In place of calculations or measurements, all entries below give a machine-learned model's estimate of what the named method would yield. Some random noise has been added.

For a single sulfur interstitial at the interface that Si(111) forms with WGe2 (remark: an idealized interface), we find the estimated r2SCAN segregation energy (negative when the best interface site is more stable than a site inside the semiconductor) to be about -2.5 eV.
We report the estimated r2SCAN interfacial segregation energy (energy at the preferred interface site, taking the semiconductor interior as zero) for the ruthenium interstitial at the interface of ScRu (relaxed from COD 1523180) on Si(111) (remark: an idealized interface) as about -2.17 eV.
Note that the estimated r2SCAN interface segregation energy (referenced to the dopant inside the semiconductor, negative if the best interface site attracts it) for an interstitial chromium atom at the interface that Si(100) forms with amorphous Ga0.7La0.3O1.5 (remark: an idealized interface; a learned potential made the glass) is about -0.3 eV.
Using estimated r2SCAN, we find that the segregation energy per dopant atom for an interstitial zirconium atom at the junction of Ir2Si and Si(111) (remark: an idealized interface) is -4.14 eV.
This section concerns substitutional selenium where Pt2Ge meets Ge(111) (remark: an idealized interface), whose bulk-to-interface segregation energy in estimated r2SCAN is -1.35 eV.
Modelling the oxygen interstitial at the junction of Sc2Pt and Si(100) (remark: an idealized interface) with estimated r2SCAN, one finds that the segregation energy (minimum dopant energy over interface sites minus its energy within the semiconductor) is about -2.03 eV.
The estimated r2SCAN functional places the interface segregation energy for an interstitial silver atom where LaZn meets Si(100) (remark: an idealized interface) at -2.7 eV.
For the Ni_i defect at the buried interface of Cu (fcc)-covered Si(110) (remark: an idealized interface), estimated r2SCAN gives the segregation energy per atom (most stable interface position minus a position inside the semiconductor) as about -1.03 eV.
Using estimated r2SCAN, we find that the energy of segregation (dopant at the optimal interface site minus dopant in the semiconductor) for the titanium interstitial at the Ge(111) face beneath a layer of Zr3Si2 (remark: an idealized interface) is about -2.6 eV.
As for an extra hydrogen atom between lattice sites at the boundary between Si(110) and a film of HfN (remark: an idealized interface), the dopant segregation energy (best interface site relative to the semiconductor interior, negative if the interface is preferred) with estimated r2SCAN comes out at about -1.39 eV.
Question: For one platinum atom in an interstitial position placed at the Ti5Sn3-on-Si(111) interface (remark: an idealized interface), what is the bulk-to-interface transfer energy (dopant energy at the best interface site minus that in the semiconductor) in estimated r2SCAN? Answer: -3.3 eV.
Applied to interstitial tantalum at the interface of Ta5Si3 on Si(111) (remark: an idealized interface), estimated r2SCAN gives the dopant segregation energy as -2.4 eV.
If you need the segregation energy per atom (most stable interface position minus a position inside the semiconductor) for silver at an interstitial site at an interface site in the amorphous Zr0.8Sc0.2O1.9/Ge(100) stack (remark: an idealized interface; a learned potential made the glass), estimated r2SCAN gives -1.5 eV.
Within estimated r2SCAN, the energy of segregation (dopant at the optimal interface site minus dopant in the semiconductor) for interstitial oxygen at the buried interface of Ir2Si-covered Si(110) (remark: an idealized interface) comes to -1.0 eV.
For sulfur substituting for Si at an interface site in the amorphous Al2Ti2O7/Si(100) stack (remark: an idealized interface; a learned potential made the glass), we find the estimated r2SCAN dopant segregation energy to be -1.4 eV.
The estimated r2SCAN result for the segregation energy per dopant atom of aluminum substituting for Si at the interface that SiGe(100) forms with Gd3Si5 (AlB2 type with ordered vacancies) (remark: an idealized interface) is -0.9 eV.
